Estimates, from a fitted model

Columns: ML-estimated volume per atom [Å³]; ML-estimated thermal conductivity λ [W/(cm K)]; ML-estimated Debye temperature θ_D [kelvin]; ML-estimated Young's modulus [GPa]
Ba2NdMn3O6 (P4/mmm) = 15.07, 0.0223, 356, 130
Cs2CoS2O6 = 17.83, 0.0158, 258, 42.7
Ca0.9Sr0.1La7Fe8O24 = 12.12, 0.0440, 480, 200
LiAl0.48Co0.52O2 = 8.19, 0.065, 742, 245
Ni0.73Ag0.27O = 10.28, 0.154, 349, 108
Tc2Ga2Sb3 = 20.1, 0.054, 294, 142
RbPSO6 (P212121, orthorhombic) = 14.41, 0.0165, 325, 43.4
Ba6Sc7O16 = 15.47, 0.0238, 418, 152
BaCoGe = 25.8, 0.0292, 189, 45.6
Cs2SnMo2O8 = 20.0, 0.0153, 221, 38.8
CsCu2As2 = 23.9, 0.078, 185, 42.6
NiZnMnO4 = 10.14, 0.0455, 503, 172
SmRu4B12 = 9.40, 0.189, 653, 390
Ta2Se0.08Te0.92 (P4/nmm, tetragonal) = 21.0, 0.052, 209, 96
TlH2C6S7N3 = 17.40, 0.0181, 187, 15.4
BaPr2PdSe5 = 26.3, 0.0091, 214, 70